Machine-learning estimates, not calculations

ML-r²SCAN+rVV10 predicts that Pnma YScO3(100) on Cc Cu2SiSe3(010) has a work of separation W_sep of 1.35 J m-2.

ML-r²SCAN+rVV10 gives P4/mcc NbTe4(110) on Fm-3m Ag(110) a work of separation W_sep of 1.03 J m-2.

ML-r²SCAN+rVV10 gives orthorhombic Ir2Si (010) on cubic BaO (100) (remark: this method failed a lab check: work of separation) a work of separation W_sep of 0.85 J m-2.

ML-r²SCAN+rVV10 gives P63/mmc Dy(10-11) on P6422 TaSi2(0001) a work of separation W_sep of 3.35 J m-2.

ML-r²SCAN+rVV10 gives P63/mcm Y5Si3(0001) on P63/mmc Ta3AlC2(0001) a work of separation W_sep of 3.81 J m-2.

ML-r²SCAN+rVV10 predicts that rhombohedral PdCoO2 (0001) on cubic Co2MnGa (110) has a work of separation W_sep of 5.01 J m-2.

ML-r²SCAN+rVV10 predicts that CrSi2-type NbGe2 (10-10) on cubic NiMnSb (110) has a work of separation W_sep of 2.35 J m-2.

ML-r²SCAN+rVV10 gives tetragonal ThOTe (001) on orthorhombic Sr3P4 (100) a work of separation W_sep of 0.53 J m-2.

ML-r²SCAN+rVV10 gives Fm-3m VN(100) on P63/mmc Co(10-10) a work of separation W_sep of 2.88 J m-2.

ML-r²SCAN+rVV10 predicts that hexagonal Zr3Al3C5 (0001) on hexagonal LaCu2 (0001) has a work of separation W_sep of 2.86 J m-2.

ML-r²SCAN+rVV10 predicts that orthorhombic PtSi (011) on tetragonal NbAs (001) has a work of separation W_sep of 3.8 J m-2.

ML-r²SCAN+rVV10 predicts that tetragonal Na2HgO2 (001) on cubic CsHgF3 (100) has a work of separation W_sep of 1.02 J m-2.

ML-r²SCAN+rVV10 gives monoclinic Nb2Se (100) on body-centered cubic Nb (110) a work of separation W_sep of 3.27 J m-2.

ML-r²SCAN+rVV10 gives trigonal BaZnO2 (10-12) on cubic CdSe (100) a work of separation W_sep of 1.62 J m-2.

ML-r²SCAN+rVV10 gives hexagonal NbSe2 (0001) on hexagonal Si3N4 (10-10) (remark: this method failed a lab check: work of separation) a work of separation W_sep of 0.78 J m-2.

ML-r²SCAN+rVV10 gives P63/mmc Ta4AlC3(0001) on R3m KBrO3(11-20) (remark: this method failed a lab check: work of separation) a work of separation W_sep of 6.57 J m-2.

ML-r²SCAN+rVV10 predicts that the Bi (0001)/NaTaO3 (010) interface (remark: this method failed a lab check: a work of adhesion's change between two substrates) has a work of separation W_sep of 0.33 J m-2.

ML-r²SCAN+rVV10 predicts that Fddd TiGe2(010) on P63/mcm Ta5N6(0001) has a work of separation W_sep of 2.6 J m-2.

ML-r²SCAN+rVV10 gives cubic Ca (111) on body-centered cubic Nb (100) a work of separation W_sep of 1.88 J m-2.

ML-r²SCAN+rVV10 predicts that cubic YP (100) on Cu3Au-type HfIr3 (110) has a work of separation W_sep of 3.39 J m-2.

ML-r²SCAN+rVV10 gives tetragonal NbP (103) on hexagonal Mo2GaC (0001) a work of separation W_sep of 4.42 J m-2.

ML-r²SCAN+rVV10 predicts that Fm-3m NiSi2(111) on Fd-3m LaNi2(111) has a work of separation W_sep of 2.9 J m-2.

ML-r²SCAN+rVV10 predicts that MgCu2-type HfMo2 (110) on tetragonal CuInS2 (110) (remark: this method failed a lab check: work of separation) has a work of separation W_sep of 3.23 J m-2.

ML-r²SCAN+rVV10 gives tetragonal BaS3 (001) on tetragonal K2PdCl4 (201) a work of separation W_sep of 0.23 J m-2.

ML-r²SCAN+rVV10 gives the Ir (001)/B-terminated ScB2 (11−21) interface (remark: this method has passed no lab check, and failed one on pairs that react) a work of separation W_sep of 5.89 J m-2.

ML-r²SCAN+rVV10 gives orthorhombic PdSi (011) on β-Ta2N (11-2-1) a work of separation W_sep of 3.2 J m-2.

ML-r²SCAN+rVV10 predicts that rhombohedral MgAl2Se4 (0001) on proustite Ag3AsS3 (11-20) has a work of separation W_sep of 0.25 J m-2.

ML-r²SCAN+rVV10 gives face-centered cubic Pb (111) on monoclinic ZnV2O6 (001) (remark: this method failed a lab check: work of separation) a work of separation W_sep of 0.38 J m-2.

ML-r²SCAN+rVV10 gives cubic CoAl (110) on rhombohedral CuAlO2 (01-12) (remark: this method failed a lab check: work of separation) a work of separation W_sep of 1.31 J m-2.

ML-r²SCAN+rVV10 predicts that the Al (001)/Sn-terminated SrSnO3 (010) interface (remark: this method failed a lab check: a work of adhesion's change between two substrates) has a work of separation W_sep of 2.3 J m-2.

ML-r²SCAN+rVV10 gives Cmcm CrB(010) on Pnma ZrPtGe(001) a work of separation W_sep of 4.35 J m-2.

ML-r²SCAN+rVV10 predicts that P63/mcm Ti5Si3(0001) on R-3m Bi3Se4(0001) has a work of separation W_sep of 2.81 J m-2.